Estimated by a model fitted to DFT

Task: estimate the ML-estimated HSE result for a complex of In-site Be and O-site F in bixbyite In2O3.
Answer: association energy (energy cost of separating the pair) for EF at the CBM 0.9 eV

Task: estimate the estimated HSE result for a complex of O-site C and Al-site Sn in sapphire (Al2O3) (remark: shallow levels aren't counted).
Answer: (−1/0) level relative to the valence band maximum 4.45 eV

Q: What does ML-predicted HSE give for a complex of a substitutional N atom and F in an interstitial position in Ge (remark: shallow levels aren't counted)?
A: The (−2/0) level relative to the valence band maximum is 0.75 eV.

Task: estimate the estimated HSE result for a complex of S-site O and Be in an interstitial position in tungstenite (WS2) (P63/mmc, no. 194).
Answer: association energy (energy cost of separating the pair) for (O_{S}-Be_{i})^{•} formed from O_{S}^{×} + Be_{i}^{•} 0.29 eV

Q: What does surrogate HSE give for a complex of S-site F and Mo-site Ge in molybdenite (MoS2) (P63/mmc, no. 194)?
A: The association energy (energy cost of separating the pair) for EF at the CBM is 0.59 eV.

Q: What does estimated HSE give for Sr on Zr's site next to interstitial Ni in monoclinic ZrO2 (P21/c)?
A: The association energy (energy cost of separating the pair) for (Sr_{Zr}-Ni_{i})′′ formed from Sr_{Zr}′′ + Ni_{i}^{×} is 0.43 eV.

Q: What does ML-HSE give for a complex of Ga-site Ge and Ga-site Sr in GaN?
A: The association energy (energy cost of separating the pair) for (Ge_{Ga}-Sr_{Ga})^{×} formed from Ge_{Ga}^{•} + Sr_{Ga}′ is 0.55 eV.

Q: What does surrogate r²SCAN give for Ge_{i} migration in rutile SnO2 (q=+2)?
A: The migration barrier is 0.82 eV.